Learned estimates of DFT results for possibly hypothetical materials (not calculations)

YPO4(100) covered by PrOI(001) by ML-r2SCAN+rVV10 with HSE06 band edges (remark: 4f levels left out) → valence band discontinuity ΔEv (positive if higher in the film) 1.78 eV
melt-quenched amorphous (GeO2)0.707(SrO)0.207(K2O)0.087 by ML-r2SCAN+rVV10 (remark: a learned potential made the glass) → modulus of elasticity in tension 49.6 GPa
KBaPaO4 (No. 107) by ML-r2SCAN → enthalpy of formation -3.26 eV/atom
amorphous As47Se18Si5Te30 by an ML model of a learned potential → mass density ρm 4.74 g/cm3
Sb3Ru gate on HfO2, with 4.5 interfacial O atoms per nm² by ML-r2SCAN (remark: a learned potential made the glass) → ideal work of separation with unrelaxed surfaces 1.81 J/m^2
RbNaS (No. 194) by ML-r2SCAN → average lattice thermal conductivity κL at 300 K without isotope scattering (Boltzmann transport equation, r2SCAN) 1.82 W m-1 K-1
ScMg2RuAs (No. 5) by ML-r2SCAN → plasma frequency ωp 1.72 eV
Na(110)/AlN(10−10) interface by ML-r2SCAN+rVV10 (remark: this method failed a lab check) → ideal work of separation 0.96 J/m^2